{"compound": "Rh(111)/Nb-terminated aluminium diboride-structured NbB2(0001) interface", "method": "ML-r2SCAN+rVV10", "remark": "this method failed a lab check", "work of separation [J m-2]": 6.2}
{"compound": "junction between PbHfxSn1−xO3 (x = 0.25) and PbSnxTi1−xO3 (x = 0.5), pseudomorphic on Sr0.5Pb0.5Zr0.75Ti0.25O3(001)", "method": "an ML model of a dielectric-dependent hybrid with spin–orbit coupling", "remark": "this method failed a lab check", "valence band discontinuity ΔEv (positive if higher in PbHf0.25Sn0.75O3) [eV]": -0.2}
{"compound": "junction between β-(AlxIn1−x)2O3 (x = 0.75) and β-AlInxGa1−xO3 (x = 0.25), pseudomorphic on β-Al0.75In0.25GaO3(010)", "method": "an ML model of a dielectric-dependent hybrid with spin–orbit coupling", "remark": "this method failed a lab check", "conduction band discontinuity ΔEc (positive if higher in β-AlIn0.25Ga0.75O3) [eV]": -0.2}
{"compound": "Sr0.5Ca0.5TiO3/SrZrO3 on SrSnO3(001)", "method": "an ML model of a dielectric-dependent hybrid with spin–orbit coupling", "remark": "this method failed a lab check", "valence band discontinuity ΔEv (positive if higher in Sr0.5Ca0.5TiO3) [eV]": 0.8}
{"compound": "LuEr2C2", "space_group": "Immm", "method": "ML-r2SCAN", "K0 [GPa]": 97}
{"compound": "Ni3Co3Ta2", "space_group": "Pmmm", "method": "ML-r2SCAN", "E_f [eV per atom]": -0.2}
{"compound": "LaScB2O6", "space_group": "R-3", "method": "ML-r2SCAN", "effective mass of holes [m0]": 2.0}
{"compound": "InAs(001)–YH2 interface", "method": "ML-r2SCAN with HSE06 band edges", "remark": "this method failed a lab check", "φBn [eV]": -0.6}
{"compound": "Fm-3m Au(111) on Pnma Sr2Si(001), fit 2", "method": "ML-r2SCAN+rVV10 with HSE06 band edges", "remark": "this method failed a lab check", "φBn [eV]": 0.5}
{"compound": "CoMg7La3Ge11", "space_group": "Cc", "method": "ML-r2SCAN, from the Fermi surface", "mean intraband plasma frequency [eV]": 1.8}
{"compound": "CsYTi2O6", "space_group": "P4/mmm", "method": "ML-r2SCAN and r2SCAN+rVV10", "electronic dielectric constant": 4.7}
{"compound": "CdLiSbS3", "space_group": "C2/c", "method": "ML-HSE06, on the structure from r2SCAN+rVV10", "HSE06 electronic dielectric constant": 6.5}
{"compound": "RuLaSiF (001) surface", "space_group": "P4/nmm", "method": "ML-r2SCAN", "specific surface energy [J m-2]": 0.7}
{"compound": "VPrO3 (011) surface", "space_group": "P2_1/c", "system": "from the bulk band edges", "method": "ML-r2SCAN+U", "remark": "4f levels left out", "ionization energy [eV]": 3.4}
{"compound": "Nb4Sc4Ba7RaO24", "space_group": "P-43m", "system": "V_O^{×}, O-rich chemical potentials", "method": "ML-PBEsol", "E_f [eV]": 6.1}
{"compound": "amorphous Sb16Si6S78", "method": "ML-HSE06", "remark": "a learned potential made the glass", "estimated gap without tail states [eV]": 2.3}
{"compound": "junction between Si0.0625Ge0.84375Sn0.09375 and InxAl1−xAs (x = 0.0625), pseudomorphic on Si0.78125Ge0.21875(110)", "method": "ML-HSE06 with spin–orbit coupling", "remark": "this method failed a lab check", "valence band discontinuity ΔEv (positive if higher in Si0.0625Ge0.84375Sn0.09375) [eV]": 1.3}
{"compound": "Al7Pd12Cu2", "space_group": "P-3", "method": "ML-r2SCAN", "rigidity modulus [GPa]": 49}
{"compound": "Zn3PdLa4", "space_group": "Pmm2", "method": "ML-r2SCAN", "rigidity modulus [GPa]": 12}
{"compound": "Al0.25Ga0.75As/Al0.375In0.625As on GaAs(001)", "method": "ML-HSE06 with spin–orbit coupling", "remark": "this method failed a lab check", "valence band discontinuity ΔEv (positive if higher in Al0.25Ga0.75As) [eV]": -0.2}
{"compound": "Cu6Cd3Si5Te12S4", "space_group": "Pc", "method": "ML-r2SCAN", "estimated bandgap energy [eV]": 1.1}
{"compound": "Th4RuFe3", "space_group": "P4/mmm", "system": "neutral Th vacancy, Th-rich", "method": "ML-r2SCAN", "E_f [eV]": 2.1}
{"compound": "SnBeNa2S4", "space_group": "I-4", "system": "Ga_Be, in the growth regime where the defect forms most readily", "method": "ML-r2SCAN with HSE06 band edges", "remark": "further charges may be stable", "formation energy for EF in the middle of the band gap [eV]": 0.2}
{"compound": "glassy Ga38Ge26S20Te16", "method": "ML-r2SCAN+D3", "remark": "a learned potential made the glass", "ΔEf [eV per atom]": -0.3}